CaGd<sub>2</sub>BeO<sub>5</sub> [Pbcm] by ML-r²SCAN shifted to the HSE06 gap → efficiency of an ideal solar cell 0.5 μm thick by direct absorption 0.0 %
Pb<sub>3</sub>SO<sub>4</sub>Br<sub>2</sub> [Amm2] by ML-r²SCAN shifted to the HSE06 gap → efficiency of an ideal solar cell 0.5 μm thick by direct absorption 0.2 %
NaAuUS3 [Cmcm] by ML-r²SCAN shifted to the HSE06 gap → efficiency of an ideal solar cell 0.5 μm thick by direct absorption 14.0 %
C10H4ClPdO4V [P-1] by ML-r²SCAN+rVV10 shifted to the HSE06 gap → efficiency of an ideal solar cell 0.5 μm thick by direct absorption 4.2 %
U<sub>3</sub>Ni<sub>7</sub>Mo<sub>3</sub>O<sub>24</sub> [P-1] by ML-r²SCAN+U shifted to the HSE06 gap → efficiency of an ideal solar cell 0.5 μm thick by direct absorption 12.7 %
Cu<sub>5</sub>GaGe<sub>5</sub>BO<sub>18</sub> [P1] by ML-r²SCAN+U shifted to the HSE06 gap → efficiency of an ideal solar cell 0.5 μm thick by direct absorption 0.0 %
TbFPoO<sub>6</sub> [C2] by ML-r²SCAN+U shifted to the HSE06 gap → efficiency of an ideal solar cell 0.5 μm thick by direct absorption 3.3 %
LuTi<sub>7</sub>Nb<sub>8</sub>O<sub>28</sub> [R3m] by ML-r²SCAN+U shifted to the HSE06 gap → efficiency of an ideal solar cell 0.5 μm thick by direct absorption 28.4 %
Ti<sub>4</sub>Mn<sub>5</sub>V<sub>4</sub>Rh<sub>5</sub>O<sub>32</sub> [P-1] by ML-r²SCAN+U shifted to the HSE06 gap → efficiency of an ideal solar cell 0.5 μm thick by direct absorption 23.9 %
CuCa(SO<sub>4</sub>)<sub>2</sub> [C2/m] by ML-r²SCAN shifted to the HSE06 gap → efficiency of an ideal solar cell 0.5 μm thick by direct absorption 0.2 %
LiCaVO<sub>4</sub> [Cmcm] by ML-r²SCAN shifted to the HSE06 gap → efficiency of an ideal solar cell 0.5 μm thick by direct absorption 0.0 %
C<sub>16</sub>H<sub>6</sub>O<sub>10</sub>B<sub>2</sub> [I4<sub>1</sub>22] by ML-r²SCAN+rVV10 shifted to the HSE06 gap → efficiency of an ideal solar cell 0.5 μm thick by direct absorption 0.0 %
Ra<sub>3</sub>Np<sub>4</sub>O<sub>12</sub> [Im-3] by ML-r²SCAN shifted to the HSE06 gap → efficiency of an ideal solar cell 0.5 μm thick by direct absorption 8.4 %
Cd<sub>3</sub>BeTe<sub>4</sub> [P-43m] by ML-r²SCAN shifted to the HSE06 gap + spin-orbit coupling → efficiency of an ideal solar cell 0.5 μm thick by direct absorption 23.5 %
DyTb₂Rb₃Te₆ [#12] by ML-r²SCAN+rVV10 shifted to the HSE06 gap → efficiency of an ideal solar cell 0.5 μm thick by direct absorption 3.9 %
O<sub>8</sub>H<sub>12</sub>BSnIN<sub>4</sub>S<sub>2</sub> [C2/m] by ML-r²SCAN+rVV10 shifted to the HSE06 gap → efficiency of an ideal solar cell 0.5 μm thick by direct absorption 0.0 %